These calculated values have been blurred a little, so none is exact.

Method: approximate PBE0; property: ε(+/0) − E_v; structure: a nearest-neighbor Sc_Al–Ti_Al pair in wurtzite aluminum nitride (P6_3mc); value: 4.58 eV.
Turning to the Ni(111)–PbO(001) interface, the approximate r2SCAN+rVV10 with HSE06 band edges E_c − E_F at the interface amounts to about 0.79 eV.
According to approximate HSE06, the ε(3+/2+) − E_v for a nearest-neighbor N_O–Sr_Hf pair in monoclinic hafnia (P2_1/c) equals 0.78 eV.
The table lists the approximate HSE06 association energy (neutral pair from neutral constituents, positive = bound) for a nearest-neighbor S_C–F_i pair in 4H-silicon carbide as 3.31 eV.
Density functional theory with approximate r2SCAN puts the ε(-/2-) − E_v for Zn on Sn's site next to Zn on Sn's site in rutile SnO2 (P42/mnm) (remark: the host may rearrange around Zn_Sn–Zn_Sn(-1); the host may rearrange around Zn_Sn–Zn_Sn(-2)) at about 1.31 eV.
Q: What is the approximate r2SCAN+rVV10 with HSE06 band edges CBO (HfS2 − ZrS2) for a HfS2/ZrS2 van der Waals heterostructure? A: about 0.6 eV.
The table lists the approximate r2SCAN solute segregation energy at the strongest trapping site for Ru solute in Pt at 750 K as about 0.0 eV.
